Machine-learning estimates, not calculations

{"formula": "CuAu(101) on SnO(001) (litharge structure)", "xc": "estimated r2SCAN+rVV10", "remark": "this method failed a lab check: a work of adhesion's change between two substrates", "ideal work of separation (W_sep) [J/m2]": 1.01}